Estimates, from a fitted model

Columns: ML-estimated thermal conductivity [W/(m K)]; ML-estimated Young modulus [gigapascals]; ML-estimated formation energy [eV/at.]; ML-estimated volume per atom [Å³]
Li2V6TeCO21, 1.93 64 -2.13 13.1
CuCo1.43Sn0.57S4, 2.51 100 -0.52 16.9
K6Ba3Nd4Pb3O18, 1.34 100 -2.39 17.3
CrInTe3, 1.15 42 -0.39 29
Cd0.96Ba0.04Te, 2.34 35 -0.55 34
KDyH2Se2O9, 1.44 50 -1.67 13.8
La2AlCoO6, 4.74 240 -3.15 11.1
Zn0.3Mg0.7Se, 3.87 52 -1.30 25
BeSiAs2, 63 140 -0.29 18.7
Ba3Sc6PbS13 (space group P21/m), 1.32 90 -2.15 23
Ca3Si3Cl10F, 0.91 25 -2.04 26
ZnSbS (space group Pbca, no. 61), 2.76 66 -0.45 23
AgSe1.9S0.1Yb, 0.71 58 -1.26 23
Eu0.98Mg0.02Te, 2.16 57 -1.94 35
Rb3YCl6, 0.95 20 -2.44 35
Mg2Ga2Se5, 3.00 52 -1.08 23